Q: What does ML-r2SCAN with HSE06 band edges give for an Au₅Sn contact on GaN(0001̄) (remark: this method failed a lab check)?
A: The φBn is 1.48 eV.

Q: What does ML-r²SCAN give for a-Bi₀.₅₅La₀.₄₅O₁.₃₉N₀.₀₇₃ (remark: a learned potential made the glass)?
A: The static dielectric constant ε0 is 22.8.

Q: What does ML-HSE06+SOC give for the In₀.₁₈₇₅Al₀.₁₂₅Ga₀.₆₈₇₅As₀.₃₇₅P₀.₆₂₅/InP heterojunction, coherently strained to (001)-oriented In₀.₈₁₂₅Al₀.₁₈₇₅P (remark: this method failed a lab check)?
A: The barrier height for holes going from In₀.₁₈₇₅Al₀.₁₂₅Ga₀.₆₈₇₅As₀.₃₇₅P₀.₆₂₅ to InP is 0.25 eV.

Q: What does ML-DFT-LDA give for triclinic La₂Ca₂O₅ [No. 2]?
A: The static dielectric constant is 22.3.